In place of calculations or measurements, all entries below give a machine-learned model's estimate of what the named method would yield. Some random noise has been added.

The work of separation obtained with estimated r2SCAN+rVV10 for the Co(0001)/Al-ended 211 MAX-type V2AlC(0001) interface after the addition of 6.0 C atoms per square nanometre (remark: this method has passed no lab check, and failed one on pairs that react) is 3.39 J/m2.
Estimated neutral-pair binding energy (positive when the pair is more stable than its separate neutral parts) for the first-neighbour pair formed by the O_P substitutional defect and an interstitial Mn atom in zinc-blende GaP (estimated HSE06): about 1.4 eV.
For germanium containing a substitutional B atom and an extra Na atom between lattice sites as nearest neighbours, the complex binding energy (sum of the two neutral formation energies minus that of the neutral pair) at the estimated HSE06 level of theory is about 0.90 eV.
The predicted pair binding strength (energy by which the neutral pair lies below its separate neutral constituents) for Te at a site normally held by Se paired with substitutional Pt on the Zn site at nearest-neighbour distance in ZnSe, using estimated HSE06, is 0.8 eV.
The estimated r2SCAN+rVV10 functional places the interfacial work of separation for Ag(111) on rock salt-type TaN(001) with O at 6.6 atoms per nm² where the two meet (remark: this method has passed no lab check, and failed one on pairs that react) at 1.3 J/m².
The estimated r2SCAN result for the segregation energy per atom (most stable interface position minus a position inside the semiconductor) of interstitial vanadium at the SiGe(001) face beneath a layer of Nb5Si3 (remark: an idealized interface) is -2.43 eV.
System: a pair of adjacent defects in InGaZnO4 comprising one Si atom in place of a host O atom and Ca on the In sublattice; functional: estimated HSE06; binding energy (neutral pair relative to its separate neutral parts, positive if bound): 2.80 eV.
If estimated r2SCAN is used for HfC on Ge(111) with Mg on the Ge sublattice at the interface (remark: an idealized interface), the resulting segregation energy (energy change on moving the dopant from inside the semiconductor to its most stable interface site) is -1.7 eV.
For Ge substituting for Si at the junction of Mo (bcc) and Si(001) (remark: an idealized interface), estimated r2SCAN gives the bulk-to-interface segregation energy as 0.1 eV.
The predicted segregation energy (negative when the best interface site is more stable than a site inside the semiconductor) for N substituting for Si located at the Si(001)/Li (bcc) boundary (remark: an idealized interface), using estimated r2SCAN, is about -2.9 eV.
Using estimated r2SCAN, we find that the interfacial dopant segregation energy for an extra Hf atom between lattice sites placed at the NiSi2 (fluorite type)-on-Si(110) interface (remark: an idealized interface) is -2.55 eV.
Here the defect binding energy (pair and separate parts all uncharged, positive means bound) for the 1NN complex of Nb occupying one Zr site with an extra Cl atom between lattice sites in monoclinic ZrO2 is given by estimated HSE06 as 3.9 eV.
For a system consisting of a substitutional B atom at the amorphous Nb2O5/Si(001) interface (remark: an idealized interface; a learned potential made the glass), the estimated r2SCAN bulk-to-interface transfer energy (dopant energy at the best interface site minus that in the semiconductor) is -0.4 eV.
The work of separation (relaxed, with the impurity staying on whichever surface gives the lower energy) for Ti(0001)/rutile-type SnO2(110) with O impurities at 8.2e14 cm⁻² between film and substrate (remark: this method failed a lab check: a work of adhesion's change between two substrates), according to estimated r2SCAN+rVV10, is about 4.8 J/m².
